ML-r²SCAN with HSE06 band edges predicts that Hf on Sc's site in Sc2O3 (Ia-3) (remark: further charges may be stable) has a (+/0) charge transition level above the VBM of 5.11 eV.

ML-r²SCAN gives ordered Ba<sub>0.5</sub>Sr<sub>1.5</sub>PtF<sub>6</sub> (P2<sub>1</sub>2<sub>1</sub>2<sub>1</sub>) (remark: without LO-TO splitting) a top zone-centre optical mode of 531 cm^-1.

ML-r²SCAN+rVV10 gives a-Te<sub>28</sub>Se<sub>72</sub> (at.%) (remark: a learned potential made the glass) a formation energy of 0.10 eV atom⁻¹.

ML-r²SCAN predicts that a BaGe contact to ZnO(0001) has an interfacial energy of -1.12 J/m².